orthorhombic CuSbS2 (001) covered by monoclinic TaAs2 (20-1); ML-r2SCAN+rVV10 (remark: this method failed a lab check); work of separation 0.79 J/m²
Cd7BeHf8O24 (R3m); ML-r2SCANh; electronic permittivity 4.21
ordered Cd0.5Zn0.5SiP2 (I-4), interstitial nitrogen (N_i); an ML model of the study of a defect (r2SCAN, against HSE06's band edges) (remark: further charges may be stable); defect's formation energy in mid-gap, under the growth that favours it 3.10 eV
La3Y2Ti5Si10Pt10 (Cm); ML-r²SCAN; shear modulus 69 GPa
junction between InPSb (Sb fraction 0.0625) and AlAsSb (Sb fraction 0.4375) (substrate: GaAs(001)); ML-HSE06+SOC (remark: this method failed a lab check); hole barrier from the first layer into the second -0.24 eV
amorphous tantalum yttrium silicon oxide (Y/(Ta+Y+Si) = 0.42, Si/(Ta+Y+Si) = 0.06); ML-r²SCAN (remark: a learned potential made the glass); formation energy -3.24 eV/atom
Ca2PbTe3 (P4/nmm), (001) surface; ML-r2SCAN+rVV10; ionization potential 4.74 eV
olivine-type calcium thiosilicate, lithium substituting for calcium (Li_Ca); ML-HSE (remark: further charges may be stable); transition level above valence band (+1/0) 0.40 eV
PbSn3Se4 (Cmmm), (100) surface; ML-r2SCAN+D4; surface energy 0.26 J/m²
(H3C)2AlMn6·8H2O (P21/c); ML-r2SCAN+rVV10; hole mass 14.5 m_e
P-43m Cu3VS4(100) on Fm-3m PbSe(100); ML-r2SCAN+rVV10 with HSE06 band edges; valence offset (film less substrate) -0.85 eV
ordered CdSn0.5Si0.5P2 (I-4), carbon substituting for phosphorus (C_P), in the growth that favours it most; ML-r2SCAN with HSE06 band edges (remark: further charges may be stable); formation energy with Fermi level in mid gap 2.36 eV
Ti7N9 (P321), (01-12) surface; ML-r²SCAN; surface energy 1.35 J/m²
junction between PbSnO3 and PbZrO3 (substrate: BaSnO3(001)); an ML model of a dielectric-dependent hybrid+SOC (remark: this method failed a lab check); electron barrier from the first layer into the second 0.83 eV
amorphous aluminum hafnium niobium oxide (Hf/(Al+Hf+Nb) = 0.24, Nb/(Al+Hf+Nb) = 0.08); ML-r²SCAN (remark: a learned potential made the glass); static dielectric constant 12.4
gallium tantalate (C2/m), tantalum-on-gallium antisite (Ta_Ga); ML-HSE (remark: further charges may be stable); transition level above valence band (0/-1) 5.10 eV
bismuth (C2/m), dilute Si solute; ML-r2SCAN+rVV10; heat of solution from its element 1.05 eV
Tc in Co at 550 K; ML-r²SCAN; free energy of segregation to grain boundaries -0.24 eV
InLaSeTe2 (P21/m); ML-r2SCAN+rVV10; mean electron effective mass 0.49 electron masses
Te in Ti at 800 K; ML-r²SCAN; free energy of segregation to grain boundaries -0.44 eV
Zr3Ir contact on ZnTe (001); ML-r²SCAN; interface energy 0.03 J/m²
nitrogen in rhodium at 550 K; ML-r²SCAN; free energy of segregation to grain boundaries -0.91 eV
W3IrCoIn2O15 (Pc), Co and In on each other's sites, charge: 0; ML-r²SCAN; energy to exchange two nearby atoms 0.30 eV
Al6Ga4Ru5O25 (Cmm2); ML-r²SCAN; estimated band gap 0.36 eV